## (130) orthorhombic V3ZnO surface (Cmcm, orthorhombic)
ML-r²SCAN results
Ead of F using r²SCAN: -1.95 eV